# Approximate values from a learned model for real and hypothetical materials (not first-principles results)

Cu2Sb on top of InP(110) by ML-r2SCAN meta-GGA → γ_int 0.6 J/m^2
orthorhombic K2SrF4 (Pbam, No. 55) by ML-r2SCAN and HSE06 → low-frequency dielectric constant 6.2